Estimates, from a fitted model

For each compound: ML-estimated room-temperature thermal conductivity [W m⁻¹ K⁻¹]; ML-estimated Debye temperature [K]; ML-estimated Young's modulus E [GPa]
InNi₂As₂, 20.0 245 100
barium beryllium antimonide BaBe₂Sb₂, 3.88 279 79
AsScS₄, 2.66 256 37
PbBiBaS₃F, 0.71 199 56
Ga0.3In0.7S3, 1.43 223 34
lithium thallium sulfide Li₉TlS₅, 2.40 400 64
SiSeS, 4.56 187 21
AsSe₂, 1.68 166 28
SmPPt, 9.8 265 140
K3InSe3, 0.93 168 22
HgHo2Se4, 1.23 176 56
thallium nickel telluride TlNi₂Te₂, 12.4 162 46
aluminum tantalum sulfide AlTaS₂, 10.3 334 140
SiAg2S3 (Cmc21), 0.271 222 43
europium erbium oxide EuErO₃, 4.10 386 180
Mg(NiAs2)2, 8.6 301 100